Machine-learning estimates for known or invented materials:

ML-r2SCAN meta-GGA predicts that In₆PtY (space group P4/mmm) has a resistivity–mean free path product along the best axis of 20.0 ×10⁻¹⁶ Ω m².